Cd1 Cs1 Nd1 Te3 (Cmcm); ML-r²SCAN and r²SCAN+rVV10; static dielectric constant 12.0
Cd3Al2P4 (C2/c); ML-DFT (r2SCAN); static dielectric constant 18.0
Mn1 O4 Si1 Zn1 (Pnma); ML-r²SCAN+U and PBEsol+U; static dielectric constant 10.5
B9 N1 Zn1 (P3₂21); ML-DFT (r2SCAN); static dielectric constant 13.8
Hg1 S7 Y4 (Cm); ML-DFT (r2SCAN); static dielectric constant 27.6
Pd1 S6 Ti2 (P1̄); ML-r²SCAN and r²SCAN+rVV10; static dielectric constant 23.5
Er2 N4 Sr1 Ti1 (P3₁21); ML-DFT (r2SCAN); static dielectric constant 21.3
MnBr2 (R-3m); ML-r²SCAN+U+rVV10 and HSE06; static dielectric constant 6.9
Al1 Mg2 N4 Ta1 (Pmn2₁); ML-DFT (r2SCAN); static dielectric constant 9.2
BaY2(TeO3)4 (P-1); ML-r²SCAN and HSE06; static dielectric constant 15.1
Al1 H1 O4 Ti1 (Pmc2₁); ML-r²SCAN+U, with HSE06's ε∞; static dielectric constant 17.9
Al1 Ba1 O6 Pr1 Ti1 (P1̄); ML-r²SCAN and HSE06; static dielectric constant 33.1
Mg2HgF6 (P-31m); ML-DFT (r2SCAN); static dielectric constant 6.7
Sr2(BO3)Br (P-3m1); ML-DFT (r2SCAN); static dielectric constant 7.4
SrAuGaSe3 (C2/m); ML-r²SCANh; static dielectric constant 12.3
Ba1 O4 Tm2 (P1̄); ML-r²SCANh; static dielectric constant 16.0
Bi1 Na2 Sb1 Se4 (C2); ML-DFT (r2SCAN); static dielectric constant 42.4
Ca2 F8 Ga1 (C2/m); ML-r²SCAN and HSE06; static dielectric constant 7.3
Ba1 Ni1 O5 Sb2 (Immm); ML-r²SCAN+U and HSE06; static dielectric constant 23.0
LiTiFeGe2O8 (P21); ML-DFT (r2SCAN); static dielectric constant 13.4
Br1 H3 Li4 O3 (Pmc2₁); ML-r²SCAN and HSE06; static dielectric constant 4.42
O7 V2 Zn2 (Fmmm); ML-hybrid DFT (HSE06); static dielectric constant 12.3
Ag1 Cu1 In2 S4 (I4̄); ML-DFT (r2SCAN); static dielectric constant 11.1
Li2TeO4 (P4122); ML-r²SCANh; static dielectric constant 8.4